- orthorhombic C4Li4CuN3O3 [Pnma, #62]: ML-r²SCAN+rVV10 hydrostatic bulk modulus 37 GPa
- orthorhombic ordered ScGa0.75Al0.25 [Pmm2, #25]: ML-r2SCAN hydrostatic bulk modulus 82 GPa
- orthorhombic Zr4Mo3Sn [Pmmm, #47]: ML-r2SCAN hydrostatic bulk modulus 145 GPa
- monoclinic NbPbO4 [P2/c, #13]: ML-r²SCAN+U hydrostatic bulk modulus 125 GPa
- cubic MgMn4In [F-43m, #216]: ML-r2SCAN hydrostatic bulk modulus 61 GPa
- cubic Ba2In5AgSnPd5 [F-43m, #216]: ML-r2SCAN hydrostatic bulk modulus 71 GPa
- monoclinic LuAlAg2Te2O10 [P21/c, #14]: ML-r2SCAN hydrostatic bulk modulus 137 GPa
- tetragonal V12Ga2Si6Ag3Pd9 [P-4m2, #115]: ML-r2SCAN hydrostatic bulk modulus 150 GPa
- monoclinic KNiTc2O8 [C2/m, #12]: ML-r²SCAN+U hydrostatic bulk modulus 26 GPa
- orthorhombic TaCoZn [Pmmn, #59]: ML-r2SCAN hydrostatic bulk modulus 174 GPa
- monoclinic BaCuCoF7 [C2, #5]: ML-r²SCAN+U hydrostatic bulk modulus 59 GPa
- Si7H14O6 [C2]: ML-r²SCAN+rVV10 hydrostatic bulk modulus 11 GPa
- rhombohedral Ho4Sc8VGa4 [R-3m, #166]: ML-r2SCAN hydrostatic bulk modulus 67 GPa
- tetragonal Ni2RhPdAl2 [P4mm, #99]: ML-r2SCAN hydrostatic bulk modulus 192 GPa
- monoclinic ZrNb2Ga2 [Pm, #6]: ML-r2SCAN hydrostatic bulk modulus 153 GPa
- RbCuCl3 [P21/c]: ML-r2SCAN hydrostatic bulk modulus 17 GPa
- Sr2Os7O18 [P-1]: ML-r2SCAN hydrostatic bulk modulus 142 GPa
- PrAl2Zn16Ga [Fmm2]: ML-r2SCAN hydrostatic bulk modulus 89 GPa
- trigonal Ba3BiV2O8 [P-3m1, #164]: ML-r²SCAN+U hydrostatic bulk modulus 81 GPa
- tetragonal TaAs3O10 [P-4m2, #115]: ML-r²SCAN+rVV10 hydrostatic bulk modulus 79 GPa
- monoclinic Ba3Nb5O14N [P2, #3]: ML-r2SCAN hydrostatic bulk modulus 123 GPa
- Sr7MnB4As4F24 [Cm]: ML-r2SCAN hydrostatic bulk modulus 39 GPa
- cubic TiNbWIr [F-43m, #216]: ML-r2SCAN hydrostatic bulk modulus 252 GPa
- tetragonal Mg14ZnBa [P4/mmm, #123]: ML-r2SCAN hydrostatic bulk modulus 33 GPa
- MgHg [Pm-3m]: ML-r2SCAN hydrostatic bulk modulus 57 GPa
- monoclinic Te2GeP2 [P21/c, #14]: ML-r²SCAN+rVV10 hydrostatic bulk modulus 18 GPa
- ZrTiInCoSb2Pd3 [I4mm]: ML-r2SCAN hydrostatic bulk modulus 126 GPa
- Sr7La3GaTe9 [C2]: ML-r²SCAN+rVV10 hydrostatic bulk modulus 40 GPa
- Sr2H3F [P-3m1]: ML-r2SCAN hydrostatic bulk modulus 45 GPa
- orthorhombic Na9Li6Cu10F35 [Cmmm, #65]: ML-r2SCAN hydrostatic bulk modulus 62 GPa
- monoclinic Cr3Co12Sn3Ge [P2/m, #10]: ML-r2SCAN hydrostatic bulk modulus 151 GPa
- Co9Ag8Rh3 [Immm]: ML-r2SCAN hydrostatic bulk modulus 147 GPa